(01-13)-oriented SnZnCdSb2S surface [P3m1, No. 156] / ML-r2SCAN+rVV10 / surface formation energy 0.5 J/m^2
Lu5Si3/c-BN (001) contact / ML-DFT-r2SCAN / interface energy per unit area 2.9 J/m^2
K2C(NH2)6 [R-3, No. 148] / ML-DFT-HSE06 / ε_∞ 2.4
Au2Fe3Sc [P-3m1, No. 164] / ML-DFT-r2SCAN / estimated E_gap 0.0 eV